Values estimated by a neural network:

Calculations on the barium mercury telluride BaHgTe2 (Pca2_1, orthorhombic) with ML-r2SCAN+rVV10 shifted to the HSE06 gap yield a refractive index at long wavelengths of 2.89. With ML-r2SCAN shifted to the HSE06 gap, we obtain for AgInGeS4 (I-4, tetragonal) a refractive index at long wavelengths of 2.38. Calculations on Bi3Al5O12 (Ia-3d) with ML-r2SCAN shifted to the HSE06 gap with spin–orbit coupling yield a refractive index at long wavelengths of 2.13. With ML-r2SCAN shifted to the HSE06 gap with spin–orbit coupling, we obtain for Pb2HgS2I2 (C2/m, monoclinic) a refractive index at long wavelengths of 2.73. With ML-r2SCAN shifted to the HSE06 gap, we obtain for the mercury zinc sulfide HgZn2S3 (Fdd2, orthorhombic) a refractive index at long wavelengths of 2.45. With ML-r2SCAN shifted to the HSE06 gap, we obtain for Ce6HfZrO16 (P1) a refractive index at long wavelengths of 2.32. Calculations on CuIn5Se8 (P-42m) with ML-r2SCAN+rVV10 shifted to the HSE06 gap yield a refractive index at long wavelengths of 2.72. With ML-r2SCAN+U+rVV10 shifted to the HSE06 gap, we obtain for Cs3MnI5 (I4/mcm) a refractive index at long wavelengths of 1.83.